Estimates, from a fitted model

For each compound: ML-estimated thermal conductivity [W/m·K]; ML-estimated incompressibility [GPa]; ML-estimated Debye temperature [kelvins]; ML-estimated average atomic volume [Å³]
Ge0.8Si0.2S2 | 2.88, 25, 264, 24
Ge0.85Si0.15 | 14.3, 78, 388, 22
Pr0.9408Dy0.0392Sb0.81Te1.21 | 7.2, 61, 217, 30
MnAsS3 | 2.80, 32, 251, 21
SiWO5 | 5.1, 55, 430, 12.9
In3SeS2 | 2.66, 36, 196, 25
GeHgBN3 | 6.1, 150, 412, 12.0
LiAu2Sn | 44.1, 90, 169, 17.8
SnTe2 | 1.66, 29, 153, 31
ErNiAl | 16.6, 100, 290, 17.8
CoNiSb | 22.8, 140, 322, 14.4
Cu3PS0.39Se3.61 | 1.49, 74, 265, 20
Rb4Br3F19 | 0.75, 14, 182, 16.9
CoAu2 | 51, 170, 214, 15.1
Ag2S0.92O0.08 | 0.336, 62, 148, 18.8
Nb0.58Ti0.42FeSb | 8.2, 140, 367, 17.3
Y3Mn0.95Co0.05AlS7 | 1.35, 67, 334, 21
monoclinic SrHfP2O8 (C2/m, No. 12) | 3.02, 67, 422, 13.5
Rb2SiP2 | 1.66, 22, 199, 30
Gd2.96Fe5Pb0.04O12 | 4.38, 160, 492, 12.1
InHg4As3.2Br2.8 | 0.54, 27, 136, 28
orthorhombic MgAl (Pbca, No. 61) | 96, 52, 417, 19.8
Sr2SmPO6 | 1.87, 130, 455, 13.5
Nd0.9Ho0.1Cl3O12 | 1.63, 34, 285, 13.7
K6Ba3Be2F16 | 1.29, 40, 300, 16.4
Li3InS3 | 3.10, 36, 334, 19.7
trigonal Se0.6O0.4 (P3_121, No. 152) | 2.26, 17, 176, 21
B3Ca4LaS10 | 1.21, 49, 323, 22
Yb1.2Y0.8HgSe4 | 0.98, 57, 178, 27
Sr2SiW2C2 | 6.5, 100, 302, 18.4
YZr4As2 | 8.4, 110, 306, 21
GaGeS3 | 2.54, 40, 253, 21